Calculated results with some random noise added

crystal, symmetry, case, method, remark, result
anatase (TiO2), -, defect pair of a magnesium dopant on a titanium site and a magnesium dopant on a titanium site (Mg_Ti–Mg_Ti), approximate HSE06, the host may rearrange around Mg_Ti–Mg_Ti(0); the host may rearrange around Mg_Ti(+2), "complex binding energy (Fermi level at the host's own trapped hole's level, energy released on pairing) 0.12 eV"
alpha-Al2O3, R-3c, Zn on Al's site next to a vacancy of Al, approximate HSE06, Zn_Al–v_Al(+2) can rearrange into a lower defect; Zn_Al–v_Al can rearrange into a lower defect; v_Al(+3) can rearrange into a lower defect; the host may rearrange around v_Al(+3); v_Al can rearrange into a lower defect, "complex binding energy (Fermi energy at the valence band edge, energy released on pairing) -0.55 eV"
Te1 Zn1, "F-43m, No. 216", defect pair of a chlorine dopant on a tellurium site and a zinc vacancy (Cl_Te–V_Zn), approximate HSE06, -, acceptor level (0/1−) below E_c 1.81 eV
wurtzite GaN, "P63mc, No. 186", defect pair of an oxygen dopant on a nitrogen site and a nitrogen self-interstitial (O_N–N_i), approximate HSE06, the host may rearrange around O_N–N_i(+1), "complex binding energy (O_N[1+] + N_i[0] ⇌ (O_N–N_i)[1+], energy released on pairing) 0.35 eV"
4H-SiC, P63mc, Be on Si's site next to interstitial F, approximate HSE06, Be_Si–F_i can rearrange into a lower defect, "complex binding energy (Be_Si[1−] + F_i[1+] ⇌ (Be_Si–F_i)[0], energy released on pairing) 3.34 eV"
bixbyite In2O3, -, defect pair of an aluminum dopant on an indium site and a carbon dopant on an oxygen site (Al_In–C_O), approximate HSE06, -, transition level (4+/2+) above E_v 1.89 eV
monoclinic HfO2, P21/c, N on O's site next to interstitial F, approximate HSE06, N_O–F_i(+4) can rearrange into a lower defect; the host may rearrange around N_O–F_i(+4); N_O–F_i can rearrange into a lower defect; the host may rearrange around F_i(0); F_i can rearrange into a lower defect, "complex binding energy (N_O[4+] + F_i[0] ⇌ (N_O–F_i)[4+], energy released on pairing) 2.28 eV"
La2O3, P-3m1, "Co migration by the interstitial mechanism, hexagonal, charge 0, unpaired electrons: 1", approximate r2SCAN, -, E_m in the (0 0 1) plane 1.02 eV